Neural-network predictions for possibly hypothetical materials (not first-principles results).

- Gd3LuO6(010) slab (Cmc21), from the bulk band edges: ML-r2SCAN ionization potential (IP) 6.19 eV
- C8H7N9O8(01-2) slab (P-1): ML-r2SCAN ionization potential (IP) 6.79 eV
- H3C3N (P-1): ML-r2SCAN low-frequency dielectric constant 3.65
- R-3m SrSn2As2(0001) on F-43m GaSb(100): ML-r2SCAN+rVV10 (remark: this method failed a lab check) work of separation W_sep 0.56 J/m2
- Bi3SeSn2 (P-3m1), neutral missing Bi atom, Bi-rich: ML-r2SCAN+rVV10 formation energy E_f 0.42 eV
- CaMoSN2 (P1): ML-r2SCAN effective mass of a hole (m*h) 1.22 m_e
- Sr2ZrIn10Pd4 (Immm): ML-r2SCAN plasma frequency 3.37 eV
- PdSn4 on AlAs(110): ML-r2SCAN interface energy E_int 0.76 J/m2
- barium in platinum at 700 K: ML-r2SCAN ΔG_seg (bulk → GB) -1.94 eV
- interface of YInO3 with KSbO3, coherently strained to (001)-oriented KTaO3: an ML model of a dielectric-dependent hybrid with spin–orbit coupling (remark: this method failed a lab check) valence band offset ΔEv (positive if lower in KSbO3) 0.39 eV
- Ca5Mg6Al2Pt11 (R-3m): ML-r2SCAN E_form -0.95 eV/atom
- Li3ZrCo4O16 (Imma): ML-r2SCAN+U G 61 GPa
- ErAu/c-BN(110) stack: ML-r2SCAN with HSE06 band edges (remark: this method failed a lab check; 4f levels left out) barrier height ΦBn 2.70 eV
- CrSc2 (I4/mmm): ML-r2SCAN E_form 0.08 eV/atom
- Ba3IrPt (R-3m): ML-r2SCAN+rVV10 K0 17.7 GPa
- BiMnAs14Te24 (Cm): ML-r2SCAN+rVV10 K0 29.7 GPa